Surrogate-model predictions

Calculations on Tm (0001) [P6_3/mmc]/NbSb2 (10-1) [C2/m] with ML-predicted r²SCAN+rVV10 yield a work of separation of 2.55 J/m². With ML-predicted r²SCAN+rVV10, we obtain for Co (0001) on a ζ-Fe2N-structured Mo2C (111) substrate (remark: this method has passed no lab check, and failed one on pairs that react) a work of separation of 3.59 J/m². Calculations on P42/mmc PtS(110) on Pnma SrCO3(001) with ML-predicted r²SCAN+rVV10 yield a work of separation of 1.09 J/m². Calculations on BaO2 (001) [I4/mmm]/MgRh2O4 (100) [Fd-3m] with ML-predicted r²SCAN+rVV10 yield a work of separation of 1.14 J/m². Calculations on FePt (101) [P4/mmm]/Fe3Si (100) [Fm-3m] with ML-predicted r²SCAN+rVV10 yield a work of separation of 4.39 J/m². With ML-predicted r²SCAN+rVV10, we obtain for Pd7Se2 (001) [P2_1/c]/Ir3Si4 (100) [Pnma] a work of separation of 3.72 J/m². Calculations on Fm-3m VH2(111) on Pm-3m YZn(111) with ML-predicted r²SCAN+rVV10 yield a work of separation of 2.13 J/m². Calculations on SrPd2 (110) [Fd-3m]/BaSiN2 (010) [Cmce] with ML-predicted r²SCAN+rVV10 (remark: this method failed a lab check: work of separation) yield a work of separation of 1.34 J/m². With ML-predicted r²SCAN+rVV10, we obtain for RbTmO2 (0001) [R-3m]/Ba2BiSbO6 (0001) [R-3] a work of separation of 0.69 J/m². Calculations on Be (10-10) [P6_3/mmc]/Pa (110) [I4/mmm] with ML-predicted r²SCAN+rVV10 yield a work of separation of 3.4 J/m². Calculations on C2/m Ni3Sn4(001) on Cmcm CrB(111) with ML-predicted r²SCAN+rVV10 yield a work of separation of 2.77 J/m². With ML-predicted r²SCAN+rVV10, we obtain for Pb(111) on MoN(10−10) (δ-MoN structure) (remark: this method has passed no lab check, and failed one on pairs that react) a work of separation of 0.98 J/m². Calculations on MoB (001) [I4_1/amd]/Mo2N (001) [I4_1/amd] with ML-predicted r²SCAN+rVV10 yield a work of separation of 4.53 J/m². Calculations on R-3m PtTe(0001) on Pnma Pt2Ge3(001) with ML-predicted r²SCAN+rVV10 yield a work of separation of 0.93 J/m². Calculations on R-3m KLaO2(10-14) on Pnma CuSbS2(001) with ML-predicted r²SCAN+rVV10 yield a work of separation of 0.64 J/m². Calculations on YSi2 (103) [I4_1/amd]/BiI3 (0001) [R-3] with ML-predicted r²SCAN+rVV10 (remark: this method failed a lab check: work of separation) yield a work of separation of 0.34 J/m². Calculations on Ru5Si3 (110) [Pbam]/Si (100) [Fd-3m] with ML-predicted r²SCAN+rVV10 (remark: this method failed a lab check: work of separation) yield a work of separation of 4.09 J/m². With ML-predicted r²SCAN+rVV10, we obtain for W (110) on a FeB-structured ZrSi (111) substrate (remark: this method has passed no lab check, and failed one on pairs that react) a work of separation of 4.31 J/m². With ML-predicted r²SCAN+rVV10, we obtain for TiAl3 (112) [I4/mmm]/LaTaO4 (100) [P2_1/c] (remark: this method failed a lab check: work of separation) a work of separation of 1 J/m². Calculations on ThN (111) [Fm-3m]/ZnF2 (101) [P4_2/mnm] with ML-predicted r²SCAN+rVV10 (remark: this method failed a lab check: work of separation) yield a work of separation of 3.32 J/m². Calculations on CuAl2 (110) [I4/mcm]/NdGa2 (0001) [P6/mmm] with ML-predicted r²SCAN+rVV10 yield a work of separation of 2.55 J/m². With ML-predicted r²SCAN+rVV10, we obtain for BaMoO3 (111) [Pm-3m]/TiSb2 (110) [I4/mcm] a work of separation of 2.37 J/m². Calculations on Pm-3m LaPd3(100) on Pm-3n Mo3Si(110) with ML-predicted r²SCAN+rVV10 yield a work of separation of 4.11 J/m². Calculations on HoTl (110) [Pm-3m]/MgH2 (110) [P4_2/mnm] with ML-predicted r²SCAN+rVV10 (remark: this method failed a lab check: work of separation) yield a work of separation of 1.15 J/m². With ML-predicted r²SCAN+rVV10, we obtain for Nb (110) [Im-3m]/BeS (111)B [F-43m] (remark: this method failed a lab check: work of separation) a work of separation of 1.65 J/m². Calculations on P-4m2 InGaP2(100) [zincblende (110)] on Cmc21 Ca3Ti2O7(100) with ML-predicted r²SCAN+rVV10 yield a work of separation of 0.82 J/m². With ML-predicted r²SCAN+rVV10, we obtain for ZnAl2Te4 (100) [I-4]/AgBr (100) [Fm-3m] a work of separation of 0.31 J/m². With ML-predicted r²SCAN+rVV10, we obtain for MgMoN2 (0001) [P6_3/mmc]/BaAl2O4 (0001) [P6_322] a work of separation of 2.55 J/m². With ML-predicted r²SCAN+rVV10, we obtain for Rh (110) [Fm-3m]/RuAs2 (101) [Pnnm] (remark: this method failed a lab check: work of separation) a work of separation of 3.34 J/m². Calculations on Immm Li2PdO2(001) on Ibam SiSe2(110) with ML-predicted r²SCAN+rVV10 yield a work of separation of 0.26 J/m². Calculations on LaZn (100) [Pm-3m]/WP2 (021) [Cmc2_1] with ML-predicted r²SCAN+rVV10 yield a work of separation of 3.19 J/m². With ML-predicted r²SCAN+rVV10, we obtain for Nb (111) [Im-3m]/BaCu2Se2 (001) [Pnma] (remark: this method failed a lab check: work of separation) a work of separation of 3.27 J/m².